Machine-learning estimates for known or invented materials (not calculations)

formula, symmetry, system, functional, remark, result
Ba2Ca2P3, C2/m, "substitutional oxygen on the phosphorus site, at the chemical potential limit most favorable to the defect", ML-r²SCAN with HSE06 band edges, further charges may be stable, formation energy with Fermi level in mid gap 1.5 eV
Sm8Cr7RuO24 (0 2 -3), P-1, -, ML-r²SCAN+U, -, surface energy 1.6 J/m²
RbKSiO3, C2/m, -, ML-r2SCAN meta-GGA, -, predicted band gap 4.6 eV
Y2InTe4, P3m1, -, ML-r2SCAN meta-GGA, -, bulk modulus 19 GPa
Bi4As2O11, C2/m, -, ML-HSE06 hybrid DFT, -, predicted band gap 3.8 eV
Tl2RbIrCl6, Fm-3m, -, ML-r²SCAN+rVV10, -, hole mass 5 m_e
Ge5S3O3, P2/c, -, ML-r²SCAN+rVV10, -, mean electron effective mass 0.8 electron masses
WB3P5, P4/ncc, -, ML-r2SCAN meta-GGA, -, shear modulus 145 GPa